Estimated by a model fitted to DFT

β-Ga2O3 [C2/m], S on the O sublattice paired with the Nb_Ga substitutional defect at nearest-neighbour distance; estimated HSE06; Fermi-level-dependent binding energy at the host's own trapped hole's level -1.99 eV
4H-SiC, 1NN complex of a single Si vacancy with interstitial Cu; ML-estimated HSE06; binding energy (positive if they attract) (v_Si(-1) + Cu_i(+1) → v_Si–Cu_i(0)) 3 eV
monoclinic zirconium dioxide, substitutional Fe impurity at the Zr site complexed with the vanadium interstitial; ML-estimated HSE06; binding energy E_b (neutral defects, positive = bound) 4.37 eV
α-Al2O3, C_O-Cu_i complex; estimated HSE06 (remark: shallow levels aren't counted); location of ε(+4/+3) above the valence band edge 1.91 eV
monoclinic HfO2, complex of substitutional Sr on the Hf sublattice and Te in place of one O atom; estimated HSE06 (remark: shallow levels aren't counted); position of the +2/0 level above the VBM 1.88 eV
α-quartz SiO2, complex of a Cu atom occupying a Si site and a Ge atom occupying a Si site; ML-estimated HSE06 (remark: shallow levels aren't counted); position of the -2/-3 level above the VBM 4.96 eV
InGaZnO4 [P2/m], Zr_Zn substitution beside Sr on the Zn site, an ordered alloy; ML-estimated HSE06; binding energy (positive if they attract) (Fermi level at the conduction band's bottom) 0.14 eV
Hf0.5Zr0.5O2 in hafnia's polar orthorhombic form, with Hf and Zr in alternate (001) planes, complex of phosphorus substituting for hafnium and an extra, interstitial fluorine atom; ML-HSE06; neutral-state association energy 4.05 eV
zinc-blende GaAs, complex of Lu replacing a Ga atom and a Li_i interstitial; ML-HSE06; binding energy (positive if they attract) (Lu_Ga(0) + Li_i(+1) → Lu_Ga–Li_i(+1)) 0.09 eV
rock-salt MgO, Cd on Mg's site next to a vacancy of O; ML-HSE06 (remark: shallow levels aren't counted); ε(+2/+1) − E_V 2.47 eV